Estimated by a model fitted to DFT

With ML-predicted r2SCAN+rVV10, we obtain for Pm-3m HfIr3(110) on Cmcm BaPd(010) a work of separation of 2.2 J/m^2.
With ML-predicted r2SCAN+rVV10, we obtain for C2/m NbTe2(10-1) on Pm-3m MgAg(100) a work of separation of 0.9 J/m^2.
With ML-predicted r2SCAN+rVV10, we obtain for Pnnm Ti2Se (010) on top of Im-3m Mo (110) a work of separation of 3.9 J/m^2.
With ML-predicted r2SCAN+rVV10, we obtain for P-3m1 MgI2 (0001) on top of Pm-3m BaZrO3 (110) a work of separation of 0.3 J/m^2.
With ML-predicted r2SCAN+rVV10, we obtain for P63/mmc Mo2GaC (0001) on top of Im-3m W (110) a work of separation of 5.8 J/m^2.
Calculations on Fm-3m TbAs (100) on top of P4/nmm LaOBr (001) with ML-predicted r2SCAN+rVV10 (remark: this method failed a lab check: work of separation) yield a work of separation of 0.6 J/m^2.
Calculations on P21/c MoO2 (010) on top of Pmc21 AlGaN2 (100) [wurtzite (11-20)] with ML-predicted r2SCAN+rVV10 (remark: this method failed a lab check: work of separation) yield a work of separation of 2 J/m^2.
Calculations on P-6m2 LiPd (0001) on top of P6/mmm YSi2 (10-11) with ML-predicted r2SCAN+rVV10 yield a work of separation of 2.7 J/m^2.
Calculations on Pm-3m ScPd3 (110) on top of P63/mcm Hf5Si3 (10-11) with ML-predicted r2SCAN+rVV10 yield a work of separation of 4.1 J/m^2.
Calculations on Pm-3m RuAl (100) on top of R-3c Zr3O (0001) with ML-predicted r2SCAN+rVV10 yield a work of separation of 6.1 J/m^2.
Calculations on La (001) on a Ta2B (101) substrate with ML-predicted r2SCAN+rVV10 (remark: this method has passed no lab check, and failed one on pairs that react) yield a work of separation of 3.1 J/m^2.
With ML-predicted r2SCAN+rVV10, we obtain for Pbcn Mo2C (111) on top of I41/amd WB (001) a work of separation of 4.1 J/m^2.